Properties predicted by machine learning for materials that may not exist (not calculations)

crystal	symmetry	functional	energy of the lowest non-ferromagnetic order relative to the ferromagnetic state [meV per magnetic atom]
Mo2Fe2IrPt2	#139	ML-r²SCAN	-7
Ru3RhGa4	#47	ML-GGA-PBEsol	-1